rhombohedral CaPd8Sc3 in No. 160 by ML-r2SCAN meta-GGA -> product of resistivity and electron mean free path along the most favourable axis 16.5 ×10⁻¹⁶ Ω m²
La4Ni3Al16 in P4/mmm by ML-r2SCAN meta-GGA -> product of resistivity and electron mean free path along the most favourable axis 23.5 ×10⁻¹⁶ Ω m²